Values estimated by a neural network

Ca₉ReSi₃P₁₅ (#72) was studied in ML-DFT-r2SCAN, where its electronic permittivity equals 10.

Within ML-DFT-r2SCAN, AgMoSn (#63) is found to have a shear modulus of 53 GPa.

Within ML-r²SCAN+rVV10, non-crystalline In₀.₆₉Mg₀.₃₁Ox (remark: a learned potential made the glass) is found to have a density of 6.0 g/cm³.

Within ML-DFT-r2SCAN, LaCoPN (#129) is found to have a bulk modulus of 160 GPa.

Y₈Al₁₂Fe₇Cu₂Ru (010) (#8) was studied in ML-DFT-r2SCAN, where its work function equals 3.7 eV.

BaTi₂Rh₃ (#71) was studied in ML-DFT-r2SCAN, where its estimated band gap equals 0.0 eV.

Mg₃HgN (110) (#221) was studied in ML-r²SCAN+rVV10, where its surface energy equals 1.2 J/m2.

Within ML-r²SCAN+rVV10 with HSE06 band edges, Fm3̄m Pd(100) on P2₁/c La₂Si₂O₇(011) (remark: this method failed a lab check) is found to have an electron barrier of 4.3 eV.

H10C12SN4 (C2/m) was studied in ML-DFT-r2SCAN, where its static dielectric constant equals 4.0.

Cu₂WTe₄ (#121) was studied in an ML model of an optimally tuned hybrid with spin-orbit coupling, where its estimated band gap equals 1.1 eV.

Within ML-r²SCAN+rVV10, Ba2GeTe4 (I-4) (temperature: 300) is found to have a mean lattice thermal conductivity with one isotope of each element at 300 K by the Boltzmann equation in r2SCAN of 0.6 W/(m K).

A hydrogen interstitial defect (Hᵢ) in Cs₂Ga₃PAu₂Se₆ (#62) was studied in ML-r²SCAN+rVV10 with HSE06 band edges (remark: further charges may be stable), where its transition level above valence band (0/-1) equals 1.3 eV.

the IrTe₂/single-layer PdS₂ contact was studied in ML-r²SCAN+rVV10 with HSE06 band edges (remark: this method failed a lab check), where its electron barrier equals 0.9 eV.

Within ML-r²SCAN+rVV10 with HSE06 band edges, Pm-3m ScAl3(111) on Pm-3m SrTiO3(100), fit 2 (remark: this method failed a lab check) is found to have an electron barrier of 0.2 eV.

Y₂TiFe₆Os₃B₆ (#166) was studied in ML-DFT-r2SCAN, where its plasma frequency equals 2.1 eV.

Within ML-r²SCAN+rVV10, La₆GaGe₂ (100) (#71) is found to have a work function of 2.7 eV.

Within ML-r²SCAN+rVV10, P3̄m1 MgBr₂(0001)/Cmcm SnSe(010) (remark: this method failed a lab check) is found to have a work of separation of 0.2 J/m².

ordered InGa₀.₅Al₀.₅Se₃ (130) (#15) was studied in ML-DFT-r2SCAN, where its adsorption energy of OH by r2SCAN equals 0.1 eV.

a TiN(001)/berlinite-type GaPO₄(011̄2) stack was studied in ML-r²SCAN+rVV10 with HSE06 band edges, where its electron barrier equals 1.8 eV.

Within ML-DFT-r2SCAN, Zr₃Rh₄Si₄ (#136) is found to have an estimated band gap of 0.0 eV.

amorphous Al19Te42S39 was studied in ML-r²SCAN+rVV10 (remark: a learned potential made the glass), where its formation energy equals -0.4 eV/atom.

non-crystalline Sn₀.₃₈Zn₀.₃₆Zr₀.₁₅In₀.₁₁Ox was studied in ML-r²SCAN+rVV10 (remark: a learned potential made the glass), where its Young's modulus equals 117 GPa.

Antisite germanium on the cadmium sublattice (GeCd) in ordered CdGe₀.₅Si₀.₅As₂ (#82) was studied in ML-r²SCAN+rVV10 with HSE06 band edges (remark: further charges may be stable), where its transition level above valence band (+1/0) equals 0.8 eV.

Mn₃Co₄Si₅Pt₄ (100) (#221) was studied in ML-DFT-r2SCAN, where its surface energy equals 1.7 J/m2.